Output of a DFT surrogate for possibly hypothetical materials (not first-principles results):

## monolayer WS2 on PtTe2
ML-r²SCAN+rVV10 with HSE06 band edges results
remark: this method failed a lab check
electron barrier: 0.61 eV

## palladium (100)/1L-h-BN contact
ML-r²SCAN+rVV10 with HSE06 band edges results
remark: this method failed a lab check
electron barrier: 2.88 eV

## gold (111)/1L-GaSe contact
ML-r²SCAN+rVV10 with HSE06 band edges results
remark: this method failed a lab check
electron barrier: 1.03 eV

## monolayer MoSSe (Se side down) on Mo(110)
ML-r²SCAN+rVV10 with HSE06 band edges results
remark: this method failed a lab check
electron barrier: 0.88 eV

## AuIn2 (111)/1L-BiOCl contact
ML-r²SCAN+rVV10 with HSE06 band edges results
remark: this method failed a lab check
electron barrier: -0.29 eV

## monolayer PtTe2 on RuAl(110)
ML-r²SCAN+rVV10 with HSE06 band edges results
remark: this method failed a lab check
electron barrier: 0.96 eV

## platinum (111)/1L-PdS2 contact
ML-r²SCAN+rVV10 with HSE06 band edges results
remark: this method failed a lab check
electron barrier: 0.79 eV

## iron (110)/1L-InSe contact
ML-r²SCAN+rVV10 with HSE06 band edges results
remark: this method failed a lab check
electron barrier: 0.65 eV